## Si0.62Mg0.19Hf0.12Ca0.07O1.309N0.287 glass
ML-r²SCAN results
remark: a learned potential made the glass
εs: 8

## (TiO2)0.872(Al2O3)0.064(GeO2)0.064 glass
ML-r²SCAN results
remark: a learned potential made the glass
εs: 25

## (WO3)0.93(Al2O3)0.07 glass
ML-r²SCAN results
remark: a learned potential made the glass
εs: 10

## (HfO2)0.947(Sc2O3)0.053 glass
ML-r²SCAN results
remark: a learned potential made the glass
εs: 19

## amorphous Nb49La43Ti8 oxide
ML-r²SCAN results
remark: a learned potential made the glass
εs: 23

## (Al2O3)0.667(TeO2)0.333 glass
ML-r²SCAN results
remark: a learned potential made the glass
εs: 10

## (HfO2)0.633(Al2O3)0.13(SiO2)0.237 glass
ML-r²SCAN results
remark: a learned potential made the glass
εs: 13

## (HfO2)0.883(Al2O3)0.101(Nb2O5)0.017 glass
ML-r²SCAN results
remark: a learned potential made the glass
εs: 18

## amorphous Zn43In36Mg12Ga9 oxide
ML-r²SCAN results
remark: a learned potential made the glass
εs: 14

## amorphous H31La33Ti36 at 2.353 g/cm³
ML-r²SCAN results
remark: a learned potential made the glass
εs: 17

## amorphous Zr57Ni29La14 oxynitride with 17% N
ML-r²SCAN results
remark: a learned potential made the glass
εs: 23

## amorphous Si62Al23B15 oxide
ML-r²SCAN results
remark: a learned potential made the glass
εs: 4.3

## Si0.72Al0.17Ga0.11O0.969N0.594 glass
ML-r²SCAN results
remark: a learned potential made the glass
εs: 6.9

## amorphous Ge18S17Se65
ML-r²SCAN results
remark: a learned potential made the glass
εs: 7.0

## (HfO2)0.96(SnO2)0.04 glass
ML-r²SCAN results
remark: a learned potential made the glass
εs: 19

## amorphous Co54Nb24Si22 oxide
ML-r²SCAN results
remark: a learned potential made the glass
εs: 12